According to ML-DFT-r2SCAN, AlGa₂CaON₃ [#186] (remark: without LO-TO splitting) has an ω_max(Γ) of 783 cm^-1.